Q: What does ML-r2SCAN+rVV10 with HSE06 band edges give for a nitrogen-on-selenium substitution in Cd₄TeSe₃ (R3m) (remark: further charges may be stable)?
A: The (0/-1) charge transition level above the VBM is 0.06 eV.

Task: estimate the ML-r2SCAN with HSE06 band edges result for a beryllium-on-germanium substitution in Ca₂Ge₇O₁₆ (P-4b2) (remark: further charges may be stable).
Answer: (0/-1) charge transition level above the VBM 1.82 eV

Q: What does ML-r2SCAN+rVV10 with HSE06 band edges give for a vacancy on the hydrogen sublattice in B₁₀H₁₄Cu₂Br₂N₄Se₂ (P-1) (remark: further charges may be stable)?
A: The (0/-1) charge transition level above the VBM is 1.96 eV.

Task: estimate the ML-r2SCAN+rVV10 with HSE06 band edges result for a magnesium-on-aluminum substitution in GaAlSb₂ (P-4m2) (remark: further charges may be stable).
Answer: (0/-1) charge transition level above the VBM 0.01 eV

Q: What does ML-DD-RSH-CAM give for an aluminum-on-zirconium substitution in BaZrO₃ (I4/mcm) (remark: further charges may be stable)?
A: The (0/-1) charge transition level above the VBM is 1.71 eV.

Task: estimate the ML-HSE06 result for interstitial hydrogen in Cu₂CdGeSe₃S (Cm) (remark: further charges may be stable).
Answer: (0/-1) charge transition level above the VBM 1.09 eV

Q: What does ML-HSE06 give for a cobalt-on-molybdenum substitution in SnMoO₄ (C2) (remark: further charges may be stable)?
A: The (0/-1) charge transition level above the VBM is 0.45 eV.

Q: What does ML-r2SCAN with HSE06 band edges give for Ni on Al's site in SrAl2O4 (P63) (remark: further charges may be stable)?
A: The (0/-1) charge transition level above the VBM is 3.05 eV.

Q: What does ML-HSE06 give for a vacancy on the bromine sublattice in monoclinic K₂SnBr₆ (remark: further charges may be stable)?
A: The (0/-1) charge transition level above the VBM is 2.28 eV.

Task: estimate the ML-r2SCAN with HSE06 band edges result for a vacancy on the germanium sublattice in NaTi₇Ge₇BiO₃₁ (P-1) (remark: further charges may be stable).
Answer: (0/-1) charge transition level above the VBM 1.78 eV

Task: estimate the ML-r2SCAN with HSE06 band edges result for S on P's site in Cu4SiP8 (I41/a) (remark: further charges may be stable).
Answer: (0/-1) charge transition level above the VBM 1.46 eV

Q: What does ML-HSE06 give for a silver-on-nickel antisite in AgNi₂AlS₄ (I-42m) (remark: further charges may be stable)?
A: The (0/-1) charge transition level above the VBM is 0.71 eV.

Q: What does ML-HSE06 give for a vacancy on the germanium sublattice in LiCuZnGeTe₄ (I-4) (remark: further charges may be stable)?
A: The (0/-1) charge transition level above the VBM is 0.62 eV.

Task: estimate the ML-HSE06 result for a native oxygen interstitial in Mg₆ZrO₈ (Fm-3m) (remark: further charges may be stable).
Answer: (0/-1) charge transition level above the VBM 3.86 eV

Q: What does ML-HSE06 give for Hf on U's site in SrUHfS6 (P-31c) (remark: further charges may be stable)?
A: The (0/-1) charge transition level above the VBM is 0.99 eV.

Task: estimate the ML-DD-RSH-CAM result for P on Se's site in HfSe3 (P21/m) (remark: further charges may be stable).
Answer: (0/-1) charge transition level above the VBM 0.50 eV

Task: estimate the ML-r2SCAN with HSE06 band edges result for N on S's site in AgBiSCl2 (Cmcm) (remark: further charges may be stable).
Answer: (0/-1) charge transition level above the VBM 0.48 eV

Task: estimate the ML-r2SCAN with HSE06 band edges result for C on Se's site in RhSbSe (P213) (remark: further charges may be stable).
Answer: (0/-1) charge transition level above the VBM 0.75 eV

Task: estimate the ML-HSE06 result for a vacancy on the selenium sublattice in Y₃AsSe₃ (I4₁32) (remark: further charges may be stable).
Answer: (0/-1) charge transition level above the VBM 1.62 eV

Task: estimate the ML-HSE06 result for an aluminum-on-nickel substitution in Ni₃V₂O₈ (R-3m) (remark: further charges may be stable).
Answer: (0/-1) charge transition level above the VBM 3.73 eV

Task: estimate the ML-HSE06 result for Ni on Bi's site in SrMg2Bi2 (P-3m1) (remark: further charges may be stable).
Answer: (0/-1) charge transition level above the VBM 0.22 eV

Q: What does ML-r2SCAN+rVV10 with HSE06 band edges give for a terbium-on-tungsten substitution in WOCl₄ (I4) (remark: further charges may be stable; 4f levels left out)?
A: The (0/-1) charge transition level above the VBM is 0.91 eV.

Task: estimate the ML-HSE06 result for a copper-on-magnesium substitution in Mg₂GaSbN₄ (Pmn2₁) (remark: further charges may be stable).
Answer: (0/-1) charge transition level above the VBM 1.84 eV

Task: estimate the ML-r2SCAN+rVV10 with HSE06 band edges result for a cadmium-on-silver substitution in Ag₂(SeO₃)₂(SeO₄) (Cmc2₁) (remark: further charges may be stable).
Answer: (0/-1) charge transition level above the VBM 2.21 eV

Q: What does ML-r2SCAN with HSE06 band edges give for a chromium-on-zinc substitution in Ruddlesden-Popper K₃Zn₂F₇ (remark: further charges may be stable)?
A: The (0/-1) charge transition level above the VBM is 6.38 eV.

Q: What does ML-r2SCAN with HSE06 band edges give for a boron-on-silicon substitution in Si₂(CN₂)N₂ (Aea2) (remark: further charges may be stable)?
A: The (0/-1) charge transition level above the VBM is 1.61 eV.

Task: estimate the ML-r2SCAN with HSE06 band edges result for N on P's site in Zn2GeSiP4 (I-4) (remark: further charges may be stable).
Answer: (0/-1) charge transition level above the VBM 1.74 eV

Q: What does ML-r2SCAN with HSE06 band edges give for Li on Ca's site in CaGeN2 (Pbca) (remark: further charges may be stable)?
A: The (0/-1) charge transition level above the VBM is 0.51 eV.

Task: estimate the ML-r2SCAN with HSE06 band edges result for an aluminum-on-platinum substitution in Cs₂PtH₄ (P4₂/mnm) (remark: further charges may be stable).
Answer: (0/-1) charge transition level above the VBM 3.39 eV

Q: What does ML-HSE06 give for a cobalt-on-arsenic substitution in SiAs₄Se₈ (F-43m) (remark: further charges may be stable)?
A: The (0/-1) charge transition level above the VBM is 0.41 eV.

Q: What does ML-r2SCAN with HSE06 band edges give for a vacancy on the sulfur sublattice in In₃SbTe₄P₂S₈ (R3m) (remark: further charges may be stable)?
A: The (0/-1) charge transition level above the VBM is 1.06 eV.

Q: What does ML-HSE06 give for a boron-on-selenium substitution in MgHfSe₃ (P-31m) (remark: further charges may be stable)?
A: The (0/-1) charge transition level above the VBM is 0.66 eV.